Values estimated by a neural network for real and hypothetical materials (not simulated directly):

## In0.5Ga0.5P/Zn0.4375Cd0.1875Mg0.375S heterojunction, pseudomorphic on InP(001)
ML-HSE06 + SOC results
remark: this method failed a lab check
electron barrier from the first layer into the second: 0.24 eV

## GaAs0.1875Sb0.8125/In0.625Al0.125Ga0.25As0.0625P0.9375 on InP(001)
ML-HSE06 + SOC results
remark: this method failed a lab check
electron barrier from the first layer into the second: -0.19 eV

## In0.5Ga0.5As0.0625Sb0.9375/GaSb on AlAs(110)
ML-HSE06 + SOC results
remark: this method failed a lab check
electron barrier from the first layer into the second: 0.36 eV

## AlAs0.25Sb0.75/In0.0625Al0.9375Sb heterojunction, pseudomorphic on InAs0.875P0.125(001)
ML-HSE06 + SOC results
remark: this method failed a lab check
electron barrier from the first layer into the second: 0.08 eV

## GaAs/In0.375Ga0.625P on In0.0625Ga0.9375As(001)
ML-HSE06 + SOC results
remark: this method failed a lab check
electron barrier from the first layer into the second: 0.24 eV

## In0.125Al0.875Sb/AlSb heterojunction, pseudomorphic on GaSb(001)
ML-HSE06 + SOC results
remark: this method failed a lab check
electron barrier from the first layer into the second: 0.01 eV

## In0.25Al0.75As/In0.25Ga0.75As on GaAs(001)
ML-HSE06 + SOC results
remark: this method failed a lab check
electron barrier from the first layer into the second: -0.43 eV

## GaN/In0.25Al0.125Ga0.625N heterojunction, pseudomorphic on ZnO(0001)
ML-HSE06 + SOC results
remark: this method failed a lab check
electron barrier from the first layer into the second: -0.44 eV

## In0.375Al0.3125Ga0.3125P/GaAs0.6875Sb0.3125 heterojunction, pseudomorphic on GaAs(001)
ML-HSE06 + SOC results
remark: this method failed a lab check
electron barrier from the first layer into the second: -0.11 eV

## InAs/In0.125Al0.875As heterojunction, pseudomorphic on GaSb(001)
ML-HSE06 + SOC results
remark: this method failed a lab check
electron barrier from the first layer into the second: 0.89 eV

## In0.25Ga0.75As0.3125Sb0.6875/AlSb heterojunction, pseudomorphic on GaAs(001)
ML-HSE06 + SOC results
remark: this method failed a lab check
electron barrier from the first layer into the second: -0.05 eV

## Al0.4375Ga0.5625Sb/ZnTe heterojunction, pseudomorphic on InP(110)
ML-HSE06 + SOC results
remark: this method failed a lab check
electron barrier from the first layer into the second: 0.49 eV

## Si0.46875Ge0.53125/Si0.8125Ge0.1875 on GaAs(110)
ML-HSE06 + SOC results
remark: this method failed a lab check
electron barrier from the first layer into the second: -0.22 eV

## In0.0625Al0.9375As/In0.25Al0.75As0.25P0.75 on In0.25Ga0.75As(110)
ML-HSE06 + SOC results
remark: this method failed a lab check
electron barrier from the first layer into the second: -0.14 eV

## Si0.125Ge0.875/Al0.75Ga0.25As0.3125Sb0.6875 heterojunction, pseudomorphic on GaP(001)
ML-HSE06 + SOC results
remark: this method failed a lab check
electron barrier from the first layer into the second: -0.39 eV

## In0.3125Al0.6875As0.6875Sb0.3125/In0.125Al0.0625Ga0.8125As heterojunction, pseudomorphic on InP0.8125Sb0.1875(110)
ML-HSE06 + SOC results
remark: this method failed a lab check
electron barrier from the first layer into the second: -0.87 eV

## In0.25Al0.125Ga0.625As/GaSb heterojunction, pseudomorphic on GaAs(001)
ML-HSE06 + SOC results
remark: this method failed a lab check
electron barrier from the first layer into the second: 0.30 eV

## Zn0.375Cd0.625Se/Si0.9375Sn0.0625 heterojunction, pseudomorphic on In0.125Ga0.875As(110)
ML-HSE06 + SOC results
remark: this method failed a lab check
electron barrier from the first layer into the second: 0.09 eV

## Zn0.0625Cd0.9375Te/In0.5Al0.5As0.875Sb0.125 heterojunction, pseudomorphic on AlSb(110)
ML-HSE06 + SOC results
remark: this method failed a lab check
electron barrier from the first layer into the second: -0.67 eV

## In0.5625Al0.0625Ga0.375As/In0.6875Al0.3125As heterojunction, pseudomorphic on GaSb(110)
ML-HSE06 + SOC results
remark: this method failed a lab check
electron barrier from the first layer into the second: 0.31 eV

## InAs0.0625P0.9375/In0.125Al0.875As0.8125P0.1875 heterojunction, pseudomorphic on GaSb(001)
ML-HSE06 + SOC results
remark: this method failed a lab check
electron barrier from the first layer into the second: 0.37 eV

## Al0.8125Ga0.1875As/GaAs heterojunction, pseudomorphic on InP(001)
ML-HSE06 + SOC results
remark: this method failed a lab check
electron barrier from the first layer into the second: -0.43 eV

## In0.6875Al0.25Ga0.0625P/Al0.125Ga0.875As heterojunction, pseudomorphic on Al0.625Ga0.375P(110)
ML-HSE06 + SOC results
remark: this method failed a lab check
electron barrier from the first layer into the second: 0.26 eV

## Si0.59375Ge0.40625/Ge heterojunction, pseudomorphic on GaAs(110)
ML-HSE06 + SOC results
remark: this method failed a lab check
electron barrier from the first layer into the second: 0.20 eV